Q: What does ML-DFT (r2SCAN) give for Y3Ru8Ga8 [P4/mmm]?
A: The interband contribution to ε_2 at 1.25 eV is 27.0.

Q: What does ML-DFT (r2SCAN) give for Ca3V2Ga3Ge3Rh6 [Cmcm]?
A: The interband contribution to ε_2 at 1.25 eV is 29.3.

Task: estimate the ML-DFT (r2SCAN) result for Lu2Pt [Pnma].
Answer: interband contribution to ε_2 at 1.25 eV 20.0

Task: estimate the ML-DFT (r2SCAN) result for CaRh5Bi2 [I4/mmm].
Answer: interband contribution to ε_2 at 1.25 eV 44.1